Estimates, from a fitted model

ML-estimated lattice parameter a [Angstrom]:
Eu4 Pt1 Se15 Sr4 Zn3 (space group P6_3mc, hexagonal) is 10.40
Cu1 Er1 Ga1 O5 Sr1 (space group P4mm, tetragonal) is 3.935
In1 Pt2 Sb1 Zr2 (space group I-42d, tetragonal) is 6.47
W0.74Ta0.26S2 (space group R3m, rhombohedral) is 3.162
Ta1 Te3 (space group Pm-3m, cubic) is 5.001
Zr0.17Ti0.24Mn0.17V0.153Cr0.08Co0.17Sb0.017 (space group P63/mmc) is 5.693
F6 P1 Rb1 (space group Fm-3m, cubic) is 8.32
S1 Se12 Si3 Yb5 (space group P6_3/m, hexagonal) is 11.20
Ni2 Pt1 (space group Fd-3m, cubic) is 4.177
Ag1 Fe1 Sb1 (space group P4/nmm, tetragonal) is 3.982
La2 Pb1 Ti2 (space group P4/mbm, tetragonal) is 7.94
CaZn3Fe2 (space group P6/mmm) is 5.674
As1 Ce1 O1 Sr1 (space group P4/nmm, tetragonal) is 4.305
Zn0.1Cd0.9As2 (space group I4_122, tetragonal) is 8.48
Ba3Er2TeO5 (space group P4/mmm) is 4.387
Cr0.71Co1.29As (space group P-62m, hexagonal) is 7.30
Au0.93In0.07 (space group P6_3/mmc, hexagonal) is 6.71
GdNi2.13B2.87 (space group P6/mmm, hexagonal) is 4.603
Co1 Dy1 Sb1 (space group F-43m, cubic) is 6.43
RbCrTe2 (space group R-3m) is 4.160
SrGdSi (space group P4/nmm) is 4.809
Au2 Cu3 K3 (space group R-3m, rhombohedral) is 5.150
Rb2NaLaCl6 (space group Fm-3m) is 11.01
B3 Sb1 (space group P4_2/n, tetragonal) is 7.00
ZrP1.8S0.2 (space group P4/nmm, tetragonal) is 4.515
Pb1 Pt2 Y2 (space group P4_2/mnm, tetragonal) is 7.54
Ba2InPd (space group I-4m2) is 6.53
Pt2 Si1 Tm1 (space group Fm-3m, cubic) is 6.59
Nb6Se7 (space group R-3m) is 7.86
Ca1 Ga4 (space group I4/mmm, tetragonal) is 4.305
Au1 N1 Ti3 (space group Pm-3m, cubic) is 4.486
Lu3Sr0.5Si0.96Sn0.04S7 (space group P6_3, hexagonal) is 10.23